Machine-learning estimates, not calculations

| Formula | Symmetry | System | Method | Remark | Result |
|---|---|---|---|---|---|
| diamond cubic Si | Fd-3m | Pt on Si's site next to interstitial Fe | ML-estimated hybrid DFT (HSE06) | - | pair binding energy (energy cost of separating the pair) for Pt_{Si} (q = -1) + Fe_{i} (q = 0) -> (Pt_{Si}–Fe_{i}) (q = -1) 0.91 eV |
| 3C-SiC | - | phosphorus–chlorine defect pair (P_{Si}–Cl_{i}) | ML-predicted hybrid DFT (HSE06) | - | pair binding energy (energy cost of separating the pair) for n-type limit, EF = Ec 0.64 eV |
| AlN | - | barium–carbon defect pair (Ba_{Al}–C_{N}) | ML-predicted hybrid DFT (HSE06) | shallow levels aren't counted | transition level ε(2+/4+) measured from the VBM 0.94 eV |
| bixbyite Sc2O3 | - | migration of the tellurium interstitial, q = -2 | surrogate DFT (r2SCAN) | - | migration barrier 1.72 eV |